Estimated by a model fitted to DFT

film of orthorhombic Ru5Si3(010) on tetragonal Ba2ZrO4(001) | ML-estimated r²SCAN+rVV10 (remark: this method failed a lab check: work of separation) | work of separation: 1.7 J/m2
film of hexagonal Mg(10-10) on orthorhombic PtSi(101) | ML-estimated r²SCAN+rVV10 | work of separation: 2.61 J/m2
film of rhombohedral CaPtF6(01-12) on rhombohedral RbHoSe2(10-14) | ML-estimated r²SCAN+rVV10 | work of separation: 0.7 J/m2
film of B3 BeTe(110) on orthorhombic RuSb2(110) | ML-estimated r²SCAN+rVV10 | work of separation: 0.46 J/m2
film of orthorhombic Zr3AlN(021) on cubic YZn(110) | ML-estimated r²SCAN+rVV10 | work of separation: 2.78 J/m2
film of cubic Ba2MgWO6(100) on antiferroelectric PbZrO3(001) | ML-estimated r²SCAN+rVV10 | work of separation: 2.7 J/m2
film of tetragonal K2PtCl4(201) on cubic Cs2PtCl6(100) | ML-estimated r²SCAN+rVV10 | work of separation: 0.27 J/m2
Cmcm FeAl6(111) on I4/mcm Mo5Ge3(110) | ML-estimated r²SCAN+rVV10 | work of separation: 3.3 J/m2
film of MAX-phase V2GaC(0001) on orthorhombic SrCO3(001) | ML-estimated r²SCAN+rVV10 (remark: this method failed a lab check: work of separation) | work of separation: 0.97 J/m2
P42/nmc ZrO2(100) on R-3m CuInO2(01-12) | ML-estimated r²SCAN+rVV10 | work of separation: 1.33 J/m2
film of cubic Ir(110) on cubic V3Sb(100) | ML-estimated r²SCAN+rVV10 | work of separation: 5.63 J/m2
Pm-3m HoMg(110) on P63/mmc Ti3AlC2(0001) | ML-estimated r²SCAN+rVV10 | work of separation: 2.88 J/m2
Fdd2 Ag2O3(010) on I4/mcm TlInSe2(110) | ML-estimated r²SCAN+rVV10 | work of separation: 1.9 J/m2
film of B2 SmRh(110) on zinc-blende BN(100) | ML-estimated r²SCAN+rVV10 (remark: this method failed a lab check: work of separation) | work of separation: 2.92 J/m2
film of tetragonal TiH2(112) on skutterudite CoSb3(110) | ML-estimated r²SCAN+rVV10 (remark: this method failed a lab check: work of separation) | work of separation: 1.98 J/m2
film of hexagonal BeO(10-10) on monoclinic AlNbO4(20-1) | ML-estimated r²SCAN+rVV10 | work of separation: 0.56 J/m2
film of cubic CeO2(111) on hexagonal MoS2(0001) | ML-estimated r²SCAN+rVV10 | work of separation: 0.41 J/m2
MnP-type PtSi(011) with a Ni(111) overlayer | ML-estimated r²SCAN+rVV10 (remark: this method has passed no lab check, and failed one on pairs that react) | work of separation: 3.57 J/m2
film of cubic TbHg(110) on hcp Er(10-10) | ML-estimated r²SCAN+rVV10 | work of separation: 2.27 J/m2
film of tetragonal Nb5Ge3(110) on B2 NdCd(100) | ML-estimated r²SCAN+rVV10 | work of separation: 2.97 J/m2
film of face-centered cubic Au(111) on L12 ThRh3(100) | ML-estimated r²SCAN+rVV10 | work of separation: 3.18 J/m2
film of WC-type ZrTe(10-11) on orthorhombic MoO3(100) | ML-estimated r²SCAN+rVV10 (remark: this method failed a lab check: work of separation) | work of separation: 2.67 J/m2
Pmmn Ag3Sn(001) on Pnma TiB(101) | ML-estimated r²SCAN+rVV10 | work of separation: 3.09 J/m2
film of trigonal Sb2Te(0001) on hexagonal LaGa2(0001) | ML-estimated r²SCAN+rVV10 | work of separation: 2.04 J/m2